Neural-network predictions for materials that may not exist:

With ML-r2SCAN+rVV10, we obtain for bilayer VTe2 (remark: this method failed a lab check) a work of adhesion of 0.36 J m⁻². Calculations on a stack of two Ta₂MoSe₆ monolayers with ML-r2SCAN+rVV10 (remark: this method failed a lab check) yield a work of adhesion of 0.36 J m⁻². Calculations on a stack of two NaB(OH)₄ monolayers with ML-r2SCAN+rVV10 (remark: this method failed a lab check) yield a work of adhesion of 0.56 J m⁻². Calculations on two-layer InSe (bulk space group 194) with ML-r2SCAN+rVV10 (remark: this method failed a lab check) yield a work of adhesion of 0.24 J m⁻².